Estimates, from a fitted model

# ML-estimated band-gap energy [electron volts]; ML-estimated thermal conductivity [W m⁻¹ K⁻¹]; ML-estimated formation energy [eV atom⁻¹]; ML-estimated linear expansion coefficient [ppm/°C]
CoGe2.97Si0.03P3, 0.89 5.2 -0.25 10.0
BiFe0.98Ni0.02O3, 2.27 3.41 -1.47 8.7
NaHgAsSe3, 1.91 0.51 -0.46 21.1
BaAsSe3, 1.76 0.69 -1.08 17.8
GaHBr2, 4.64 1.58 -0.63 32.4
CsInHgSe3, 2.17 0.423 -0.79 20.8
Cd2H3Br, 3.25 1.42 -0.18 25.2
Sn0.95Al0.05S2, 2.13 3.41 -0.54 10.8
K0.3Rb0.7O2, 1.85 1.08 -0.96 34.8
Cl6O2Rh, 1.77 2.70 -0.49 28.3
NaCuFeP2O8, 2.31 3.11 -2.14 9.8
GeTe0.37Se0.63, 0.67 0.90 -0.25 14.4
MgZnSi2P4, 2.17 13.4 -0.48 4.8
Na5Y0.05Fe0.95O4, 2.42 3.40 -1.67 19.7
CeHfNb2SbS10, 1.06 1.08 -1.25 10.7
In2S0.52Te2.48, 1.12 0.75 -0.49 10.6
Cs2TiAg2Se4, 2.02 0.50 -1.02 21.6
RbPS2, 2.75 1.32 -0.80 31.7
CaCu2As2O8, 2.74 2.94 -1.67 8.8
Rb0.9Cs0.1I, 5.76 1.22 -1.71 43.2
RbCrAg8Se2S4, 0.87 0.262 -0.37 21.2
Hf0.34Ti0.66O2, 3.39 3.42 -3.44 6.7
Ce0.05Eu0.95ClO, 2.70 3.05 -3.17 13.5
OsIn2, 0.13 7.6 0.01 11.5
TaAgS2O7, 3.62 1.45 -1.70 13.4
Mg2.91Sr0.09B50C8, 2.59 30.3 -0.17 4.8
Ca2La2S5, 2.92 1.44 -2.42 12.9
Sn3ClF5, 4.13 1.06 -2.12 25.9
YbDyO3 (Cmcm), 4.31 3.43 -3.84 8.5
CdZn(SCAs)4, 2.45 2.10 0.14 16.7
La3SmSe5.25Te0.75, 1.30 0.86 -2.17 13.3
KRb2HgCl5, 3.96 0.57 -1.77 34.0